| compound | symmetry | theory | result |
|---|---|---|---|
| MnB4O7 | Pmn21 | ML-HSE06 | high-frequency dielectric constant 3.08 |
| ordered In3AsSe2.5S0.5 | Cm | ML-r2SCAN | high-frequency dielectric constant 7.60 |
| MnZnCu2P4O16 | R-3 | ML-r2SCAN+U and HSE06 | high-frequency dielectric constant 4.36 |
| K2TiSe3 | Cmc2_1 | ML-r2SCANh | high-frequency dielectric constant 4.59 |
| CaTiSn2O7 | C2 | ML-HSE06 | high-frequency dielectric constant 3.87 |
| Sr8Ca3ZnCd3HgS16 | Pmn2_1 | ML-r2SCAN | electronic contribution to the dielectric constant from r2SCAN 4.99 |
| AgGaO2 | P63/mmc | ML-r2SCAN | electronic contribution to the dielectric constant from r2SCAN 5.57 |
| K2Cu(CO3)2 | Fdd2 | ML-r2SCAN | electronic contribution to the dielectric constant from r2SCAN 2.63 |
| CsSH | P2_1/m | ML-r2SCAN | high-frequency dielectric constant 2.87 |
| K3Li6LuSi2O11 | P63/mmc | ML-HSE06, on the structure from r2SCAN | ion-clamped dielectric constant from the HSE06 hybrid functional 2.59 |
| CrTe2W4S12 | Pc | ML-PBEsol+U | high-frequency dielectric constant 12.6 |
| Ca8Ti15SnO40 | Cm | ML-r2SCAN | electronic contribution to the dielectric constant from r2SCAN 4.45 |
| Y2Ge2O7 | Fd-3m | ML-HSE06, on the structure from r2SCAN | high-frequency dielectric constant 3.86 |
| ScAsO3 | R3c | ML-HSE06 | high-frequency dielectric constant 3.76 |
| AgBTe2 | I-42d | ML-r2SCAN | electronic contribution to the dielectric constant from r2SCAN 10.2 |
| BaSn3S4 | Pm | ML-HSE06, on the structure from r2SCAN | ion-clamped dielectric constant from the HSE06 hybrid functional 9.2 |
| TiGe2O6 | Cc | ML-r2SCANh | high-frequency dielectric constant 2.75 |
| ordered PbZr0.625Ti0.375O3 | Pm | ML-r2SCAN and PBEsol+U | high-frequency dielectric constant 6.29 |
| CaMnSb4Se8 | R3 | ML-r2SCAN and PBEsol+U | high-frequency dielectric constant 14.7 |
| Rb4SbH | C2/c | ML-r2SCAN | electronic contribution to the dielectric constant from r2SCAN 4.87 |
| Sc2SiO5 | Amm2 | ML-r2SCAN | electronic contribution to the dielectric constant from r2SCAN 3.51 |
| BaNa4SrSnTe6 | P-1 | ML-HSE06 | high-frequency dielectric constant 5.40 |
| Ba2NaTl2Cr3F14 | Fm-3m | ML-r2SCAN+U and HSE06 | high-frequency dielectric constant 2.67 |
| Sn3O2(LaO3) | Cmm2 | ML-r2SCAN+U and HSE06 | high-frequency dielectric constant 5.24 |